These calculated values have been blurred a little, so none is exact

At the approximate HSE06 level, N on O's site in Cu2O (Pn-3m) shows a transition level above valence band (+1/0) of -0.27 eV.
According to approximate HSE06, C on O's site next to Ge on Zr's site in monoclinic ZrO2 (P21/c) (remark: some electrons of C_O–Ge_Zr(-4) may be the host's own) has a transition level above valence band (-2/-4) of 5.22 eV.
At the approximate HSE06 level, B on Si's site next to a vacancy of O in alpha-quartz SiO2 (P3221) shows a transition level above valence band (0/-1) of 4.91 eV.
According to approximate HSE06, interstitial H next to interstitial O in HfZrO4 (Pc) (an ordered alloy) has a transition level above valence band (+2/+1) of 0.39 eV.
According to approximate HSE06, a defect pair of Mg-site Ti and a missing Mg atom (TiMg–VMg) in cubic MgO (magnesium oxide) (No. 225) has a transition level above valence band (0/-1) of 3.96 eV.
At the approximate HSE06 level, a defect pair of C-site S and a missing C atom (SC–VC) in 4H-silicon carbide shows a transition level above valence band (+2/+1) of 1.4 eV.
According to approximate HSE06, a missing Si atom (VSi) in sinoite (disilicon dinitride oxide) (remark: the host may rearrange around v_Si(-2); v_Si can rearrange into a lower defect) has a transition level above valence band (0/-2) of 2.48 eV.
According to approximate HSE06, a defect pair of Sn at a substitutional site and Cu in an interstitial position (Sn_Si–Cu_i) in silicon-I has a transition level above valence band (+1/0) of 1.41 eV.